The following values are all machine-learning estimates of the named functional's results, rather than calculations or measurements. Some random noise has been added.

In the estimated r2SCAN description of an extra F atom between lattice sites placed at the Zr5Ge3-on-Si(001) interface (remark: an idealized interface), the dopant segregation energy (best interface site relative to the semiconductor interior, negative if the interface is preferred) is -1.8 eV.
Note that the estimated r2SCAN best-site segregation energy (interface minus semiconductor interior) for an interface between Ni3Ge and Si(111) containing interstitial Ti (remark: an idealized interface) is about -1.6 eV.
The segregation energy per dopant atom for C at an interstitial site at the buried interface of ErSi-covered Si(110) (remark: an idealized interface), according to estimated r2SCAN, is -2.40 eV.
For the segregation energy (best interface site versus semiconductor bulk, negative values favour pile-up) for the F_i defect at the interface of Sc3In on Si(110) (remark: an idealized interface), the estimated r2SCAN value is -2.8 eV.
The estimated r2SCAN functional places the segregation energy (negative when the best interface site is more stable than a site inside the semiconductor) for C occupying one Si site where LaNi3 meets Si(111) (remark: an idealized interface) at -0.7 eV.
